Estimated by a model fitted to DFT

surrogate r2SCAN+rVV10 run on L21 Co2FeAl(110) on tetragonal PbTiO3(210) (remark: this method failed a lab check: work of separation) finished: work of separation = 1.7 J/m^2